According to ML-DFT (r2SCAN), amorphous La57In31Ti12 oxide (remark: a learned potential made the glass) has a static relative permittivity of 22.6.
According to ML-DFT (r2SCAN), amorphous (CaO)0.734(B2O3)0.266 (remark: a learned potential made the glass) has a static relative permittivity of 10.1.
According to ML-DFT (r2SCAN), amorphous (SiO2)0.83(Y2O3)0.14(B2O3)0.029 (remark: a learned potential made the glass) has a static relative permittivity of 6.65.
At the ML-DFT (r2SCAN) level, amorphous (ZnO)0.45(GeO2)0.39(WO3)0.16 (remark: a learned potential made the glass) shows a static relative permittivity of 10.3.
According to ML-DFT (r2SCAN), amorphous Ta64Si26P10 oxide (remark: a learned potential made the glass) has a static relative permittivity of 11.4.
According to ML-DFT (r2SCAN), amorphous Nb64Ta19Hf17 oxide (remark: a learned potential made the glass) has a static relative permittivity of 20.8.
At the ML-DFT (r2SCAN) level, amorphous (Ta2O5)0.587(SiO2)0.206(TiO2)0.206 (remark: a learned potential made the glass) shows a static relative permittivity of 16.6.
At the ML-DFT (r2SCAN) level, amorphous Ga17As47Sb29S7 (at.%) (remark: a learned potential made the glass) shows a static relative permittivity of 25.7.
At the ML-DFT (r2SCAN) level, amorphous Hf0.39La0.31Zr0.22Mg0.08O1.284N0.321 (remark: a learned potential made the glass) shows a static relative permittivity of 23.3.
According to ML-DFT (r2SCAN), amorphous (Nb2O5)0.74(Al2O3)0.26 (remark: a learned potential made the glass) has a static relative permittivity of 17.5.
According to ML-DFT (r2SCAN), amorphous (Ta2O5)0.418(TiO2)0.326(PbO)0.255 (remark: a learned potential made the glass) has a static relative permittivity of 22.1.
At the ML-DFT (r2SCAN) level, amorphous Hf59Al21Si20 oxide (remark: a learned potential made the glass) shows a static relative permittivity of 13.0.
At the ML-DFT (r2SCAN) level, amorphous (In2O3)0.471(ZnO)0.235(WO3)0.191(SnO2)0.103 (remark: a learned potential made the glass) shows a static relative permittivity of 16.8.
According to ML-DFT (r2SCAN), amorphous Si37Te42S21 (at.%) (remark: a learned potential made the glass) has a static relative permittivity of 8.3.
According to ML-DFT (r2SCAN), amorphous (SnO2)0.82(SiO2)0.18 (remark: a learned potential made the glass) has a static relative permittivity of 12.7.
At the ML-DFT (r2SCAN) level, amorphous Si50Cu31Sr19 oxide (remark: a learned potential made the glass) shows a static relative permittivity of 7.9.
According to ML-DFT (r2SCAN), amorphous La18Ge33Te49 (at.%) (remark: a learned potential made the glass) has a static relative permittivity of 27.4.
At the ML-DFT (r2SCAN) level, amorphous Co87Ca13 oxynitride with 15% N (remark: a learned potential made the glass) shows a static relative permittivity of 14.0.
According to ML-DFT (r2SCAN), amorphous (SnO2)0.809(Ga2O3)0.096(ZrO2)0.067(Na2O)0.028 (remark: a learned potential made the glass) has a static relative permittivity of 14.3.
According to ML-DFT (r2SCAN), amorphous In43Zn33As24 oxide (remark: a learned potential made the glass) has a static relative permittivity of 13.5.
According to ML-DFT (r2SCAN), amorphous Hf0.81Lu0.13La0.06O0.762N0.762 (remark: a learned potential made the glass) has a static relative permittivity of 24.1.
According to ML-DFT (r2SCAN), amorphous Al62Fe38 oxynitride with 42% N (remark: a learned potential made the glass) has a static relative permittivity of 12.0.
At the ML-DFT (r2SCAN) level, amorphous Hf12Ge21Te67 (at.%) (remark: a learned potential made the glass) shows a static relative permittivity of 25.0.
According to ML-DFT (r2SCAN), amorphous Si$_{0.37}$Ga$_{0.34}$Mg$_{0.18}$Y$_{0.11}$O$_{1.59}$ (remark: a learned potential made the glass) has a static relative permittivity of 8.8.